Surrogate-model predictions

Task: estimate the estimated r2SCAN+rVV10 result for CuGaSe2 (101) (I-42d) on a Ho2O2Se (0001) (P-3m1) substrate.
Answer: work of separation (WoS) 0.4 J/m2

Q: What does estimated r2SCAN+rVV10 give for Ca2Ge (001) (Pnma) on a ScBO3 (10-14) (R-3c) substrate?
A: The work of separation (WoS) is 1.03 J/m2.

Task: estimate the estimated r2SCAN+rVV10 result for LaCuOSe (101) (P4/nmm) on a Mg2NF (100) (I4_1/amd) substrate.
Answer: work of separation (WoS) 1.18 J/m2

Task: estimate the estimated r2SCAN+rVV10 result for P4132 Mo3Al2C(100) on Im-3m Li(100).
Answer: work of separation (WoS) 2.5 J/m2

Task: estimate the estimated r2SCAN+rVV10 result for YbSi2 (11-20) (P6/mmm) on a Na (110) (Im-3m) substrate.
Answer: work of separation (WoS) 0.94 J/m2

Q: What does estimated r2SCAN+rVV10 give for Ga2AsP (100) (P-4m2) [zincblende (110)] on a Ca3SnO (110) (Pm-3m) substrate?
A: The work of separation (WoS) is 1.26 J/m2.

Q: What does estimated r2SCAN+rVV10 give for CrSi2 (10-10) (P6_222) on a BaZrN2 (001) (P4/nmm) substrate?
A: The work of separation (WoS) is 2.12 J/m2.

Task: estimate the estimated r2SCAN+rVV10 result for Pt2Ge3 (001) (Pnma) on a NbSe3 (10-1) (P2_1/m) substrate.
Answer: work of separation (WoS) 0.81 J/m2